Estimated by a model fitted to DFT

According to ML-predicted r2SCAN+rVV10, TaIr3(110) (Pm-3m) on Bi2Te3(0001) (R-3m) (remark: this method failed a lab check: work of separation) has an ideal work of separation of 2.24 J/m².

At the ML-predicted r2SCAN+rVV10 level, C2/m TiO(20-1) on P63/mmc InGaO3(10-10) (remark: this method failed a lab check: work of separation) shows an ideal work of separation of 2.12 J/m².

According to ML-predicted r2SCAN+rVV10, NbN(10-10) (P-6m2) on ScPd3(100) (Pm-3m) has an ideal work of separation of 3.13 J/m².

At the ML-predicted r2SCAN+rVV10 level, Mg(10-10) (P63/mmc) on SnF3(111) (Fm-3m) (remark: this method failed a lab check: work of separation) shows an ideal work of separation of 1.4 J/m².

At the ML-predicted r2SCAN+rVV10 level, Mo3Ge(100) (Pm-3n) on K2SnCl6(100) (Fm-3m) (remark: this method failed a lab check: work of separation) shows an ideal work of separation of 1.3 J/m².

According to ML-predicted r2SCAN+rVV10, Fdd2 PtF4(010) on Fm-3m KF(100) has an ideal work of separation of 0.3 J/m².

At the ML-predicted r2SCAN+rVV10 level, the Y(0001)/Y-terminated aluminium diboride-type YB2(11−21) interface (remark: this method has passed no lab check, and failed one on pairs that react) shows an ideal work of separation of 1.9 J/m².

According to ML-predicted r2SCAN+rVV10, In(110) (I4/mmm) on Zr3GeO8(001) (I-42m) (remark: this method failed a lab check: work of separation) has an ideal work of separation of 0.56 J/m².